Rough figures, taken from calculations and perturbed at random

formula	system	theory	remark	result
monoclinic ZrO2	single O vacancy paired with a vacant Zr site at nearest-neighbour distance	approximate HSE06	the host may rearrange around v_O–v_Zr(+2); a lower state of v_O–v_Zr(+2) may be missing; the host may rearrange around v_O–v_Zr(+1)	+2/+1 ionization level above the VBM 1.43 eV
bixbyite Sc2O3	Mg_Sc-Si_Sc complex	approximate HSE06	-	E(+1/0) − E_VBM 1.08 eV
rhombohedral LaAlO3	silicon atom occupying an aluminum site paired with an aluminum vacancy	approximate HSE06	-	binding energy at E_F = mid-gap 1.01 eV
2H-WSe2	substitutional rhenium on the tungsten sublattice	approximate HSE06	the donor level of Re_W is probably too deep	transition level above valence band (0/-1) 1.31 eV